Estimates, from a fitted model

For each compound: ML-estimated enthalpy of formation from the elements [eV/atom]; ML-estimated bulk modulus [GPa]; ML-estimated thermal conductivity λ [W/(m K)]; ML-estimated volume per atom [Å³]; ML-estimated Debye temperature [K]
Ge2Te3 | -0.12, 24, 3.3, 30.8, 149
Yb2Se4S11 | -0.59, 18, 1.6, 24.8, 175
CaIn2N4 | -0.24, 130, 8.0, 13.25, 438
Zr3AsF17 | -3.4, 27, 1.5, 14.15, 301
PPt | -0.57, 190, 20, 15.71, 266
ZnN3 (I41/a) | 0.43, 28, 2.8, 14.39, 279
Y5Fe3 (#193) | -0.05, 56, 1.9, 23.7, 235
P2In | -0.23, 64, 4.2, 21.1, 295
NiBr | -0.46, 27, 11, 20.6, 177
K5Ir2O12 | -1.1, 39, 2.3, 15.52, 262
Ti0.3V0.7H1.5 | -0.31, 140, 19, 7.39, 626
Mo3AuF21 | -2.3, 14, 1.2, 14.38, 192
Be(AlH4)2 | -0.03, 14, 7.9, 11.70, 466
LiHgI3 | -0.75, 15, 0.37, 36.1, 111
MoGa2 | -0.17, 150, 15, 15.43, 390
TbIrB3 | -0.71, 200, 14, 11.38, 441
trifluoroarsine (AsF3) | -2.2, 9, 1.3, 16.48, 186
Bi2NiO4 | -1.3, 66, 2.0, 14.70, 252
OsSn2 | -0.01, 140, 19, 20.1, 280
KRbTe | -1.2, 14, 1.4, 45.7, 137
K3Rb2TiAlF12 | -3.4, 32, 1.1, 16.60, 303
ZrPb2 | -0.33, 80, 15, 24.4, 195
TmClSe (R-3m) | -2.3, 31, 3.5, 27.4, 198
OAs (#194) | -1.0, 15, 4.3, 17.39, 216
Li1.7Ga0.3 | -0.12, 19, 36, 18.10, 318
Hg3Sb2F12 | -1.9, 36, 0.62, 15.33, 172
Ni1.5Pd1.5P | -0.52, 180, 17, 12.45, 273
Ag3As2PSe3S4 | -0.19, 28, 0.36, 22.6, 172
CoFO | -1.6, 80, 10, 10.49, 428
K3Sn2B3H20 | -0.15, 12, 1.6, 12.39, 259
RuAuBr6 | -0.36, 14, 0.9, 29.4, 119
NiClF (#129) | -1.6, 43, 5.1, 15.59, 309